Surrogate-model predictions

- m-HfO2, 1NN complex of As occupying one O site with a vacancy left by a missing Hf atom: ML-predicted HSE06 binding energy (positive if they attract) (between neutral defects) 7.01 eV